Output of a DFT surrogate for possibly hypothetical materials.

ML-r2SCAN+U run on Ag2Mg5Sr3P8Se3O32 (space group P-1, triclinic) (remark: without LO-TO splitting) finished: top zone-centre optical mode = 1196 cm^-1